Surrogate-model predictions

ML-predicted HSE06 predicts that interstitial Ni as a nearest neighbour of the Ni_i defect in diamond has a binding energy associated with Ni_i(0) + Ni_i(+1) → Ni_i–Ni_i(+1) of 0.75 eV.

ML-HSE06 gives interstitial Ga and substitutional Mo on the Ga site side by side in β-Ga2O3 (remark: shallow levels aren't counted) a transition level above valence band (+4/+3) of 1.75 eV.

estimated HSE06 predicts that the Ga-on-Si substitution immediately neighbouring Na on the Si sublattice in alpha-quartz SiO2 [P3221] (remark: shallow levels aren't counted) has a -2/-3 ionization level above the VBM of 4.38 eV.

ML-predicted HSE06 gives the Cd_Hf-P_Hf pair in monoclinic HfO2 (remark: shallow levels aren't counted) a transition level for -1/-3 relative to the VBM of 4.46 eV.